Neural-network predictions for materials that may not exist.

| Compound | Symmetry | Functional | Remark | Result |
|---|---|---|---|---|
| La2ScNi3H12 | No. 36 | ML-r2SCAN | - | predicted band gap 0.00 eV |
| TiRh3/AlGaAs2(001) Schottky junction | - | ML-r2SCAN with HSE06 band edges | this method failed a lab check | electron barrier 0.88 eV |
| Mg6MnRh5 | No. 65 | ML-r2SCAN | - | predicted band gap 0.00 eV |
| Rb2Ag2ThTe4(001) surface | No. 12 | ML-r2SCAN | - | surface energy 0.24 J/m2 |
| Cmcm Sr2Ta2O7(010) on C2221 Y3TaO7(100), fit 3 | - | ML-r2SCAN+rVV10 with HSE06 band edges | - | valence offset (film less substrate) -1.28 eV |
| film of a-Tb2O3 on Ge | - | ML-r2SCAN with hybrid band edges | a learned potential made the glass; this method failed a lab check; 4f levels left out | electron barrier 2.35 eV |
| CuRhO2(10-14)/Ca4Bi2O(001) heterostructure | - | ML-r2SCAN+rVV10 with HSE06 band edges | - | valence offset (film less substrate) -1.37 eV |
| NaZnNi3Au2F16 | P-1 | ML-r2SCAN+U | without LO-TO splitting | top optical phonon 586 cm-1 |